| Crystal | Space group | Case | Functional | Remark | Transition level above valence band (0/-1) [eV] |
|---|---|---|---|---|---|
| Cu2Ga2Se3Te | C2 | substitutional cobalt impurity at the selenium site (Co_Se) | ML-r²SCAN with HSE06 band edges | further charges may be stable | 0.7 |
| La2ScAlO6 | P21/c | Mg on La's site | ML-HSE06 | further charges may be stable | 0.5 |
| As4Si2Sr3 | C2/c | substitutional boron impurity at the arsenic site (B_As) | ML-HSE06 | further charges may be stable | 0.8 |
| Rb2S2 | P-62m | substitutional iodine impurity at the sulfur site (I_S) | ML-DD-RSH-CAM | further charges may be stable | 2.4 |
| BiNbO4 | P-1 | interstitial Nb | ML-DD-RSH-CAM | further charges may be stable | 3.8 |
| Li14O14Pb3Rb2 | Immm | substitutional thallium impurity at the lead site (Tl_Pb) | ML-r²SCAN with HSE06 band edges | further charges may be stable | 1.4 |
| Al2CO5 | Cmcm | substitutional tin impurity at the carbon site (Sn_C) | ML-r²SCAN with HSE06 band edges | further charges may be stable | 5.1 |
| InSbSe | Pm | Ru on Se's site | ML-HSE06 | further charges may be stable | 0.8 |
| Mg3N4SrTi | I41/a | substitutional lithium impurity at the strontium site (Li_Sr) | ML-HSE06 | further charges may be stable | 0.3 |
| NdS2Tl | R-3m | substitutional carbon impurity at the sulfur site (C_S) | ML-r²SCAN+rVV10 with HSE06 band edges | further charges may be stable; 4f levels left out | 0.5 |
| BaMg2As2 | P-3m1 | C on As's site | ML-r²SCAN+rVV10 with HSE06 band edges | further charges may be stable | 0.6 |
| F6GeTl2 | R-3m | substitutional sulfur impurity at the fluorine site (S_F) | ML-r²SCAN with HSE06 band edges | further charges may be stable | 2.9 |
| Gd2S2Se2Zn | P1 | missing zinc atom (V_Zn) | ML-DD-RSH-CAM | further charges may be stable | 0.7 |
| O3Tm2 | Ia-3 | substitutional bismuth impurity at the thulium site (Bi_Tm) | ML-r²SCAN | further charges may be stable; 4f levels left out | 4.7 |
| Li2Mg2O12S3 | Pbcn | substitutional nitrogen impurity at the oxygen site (N_O) | ML-HSE06 | further charges may be stable | 3.0 |
| GeSiS4 | I-4 | Sb on Ge's site | ML-HSE06 | further charges may be stable | 2.1 |
| alpha-BaP2Zn2 | - | substitutional nickel impurity at the zinc site (Ni_Zn) | ML-HSE06 | further charges may be stable | 0.5 |
| CdTe | P6422 | Li on Cd's site | ML-r²SCAN+rVV10 with HSE06 band edges | further charges may be stable | 0.0 |
| As4HgSr2Zn3 | I-42m | substitutional carbon impurity at the arsenic site (C_As) | ML-HSE06 | further charges may be stable | 0.0 |
| Rb2CdGeTe4 | Fddd | Ge on Cd's site | ML-HSE06 | further charges may be stable | 1.5 |
| Ca6Co2SbAs2P | C2/c | Pd on Sb's site | ML-r²SCAN+rVV10 with HSE06 band edges | further charges may be stable | 0.6 |
| Sc2Si2SrTa4Te12 | R-3 | missing tantalum atom (V_Ta) | ML-HSE06 | further charges may be stable | 0.3 |
| BaP8 | P-1 | Si on P's site | ML-r²SCAN with HSE06 band edges | further charges may be stable | 0.4 |
| Cr2GaO8Rb | C2/m | substitutional phosphorus impurity at the chromium site (P_Cr) | ML-r²SCAN with HSE06 band edges | further charges may be stable | 1.6 |